Does anyone have the ML-estimated bandgap of CsYbO2 handy?
It's 4.07 eV.
Does anyone have the ML-estimated bandgap of SrIr4In2Ge3.2Si0.8 handy?
It's 0.42 eV.
Does anyone have the ML-estimated bandgap of Ni2Si0.97Ge0.03O4 handy?
It's 4.44 eV.
Does anyone have the ML-estimated bandgap of CeBi(SbO4)2 handy?
It's 2.12 eV.
Does anyone have the ML-estimated bandgap of Ba8Ge4Se15 handy?
It's 2.58 eV.
Does anyone have the ML-estimated bandgap of RbCaPrSe3 (rubidium calcium praseodymium selenide) handy?
It's 3.56 eV.
Does anyone have the ML-estimated bandgap of Cs2NaTb0.1Bi0.9Cl6 handy?
It's 3.63 eV.
Does anyone have the ML-estimated bandgap of Li3SeO4F handy?
It's 6.73 eV.